Estimated by a model fitted to DFT

Calculations on Sb on Ga's site next to interstitial Mn in wurtzite GaN with ML-predicted HSE06 (remark: shallow levels aren't counted) yield a +4/+3 ionization level above the VBM of 0.8 eV.
Calculations on the Hf vacancy beside substitutional O on the Hf sublattice in monoclinic HfO2 with estimated HSE06 (remark: shallow levels aren't counted) yield a transition level above valence band (+1/0) of 1.3 eV.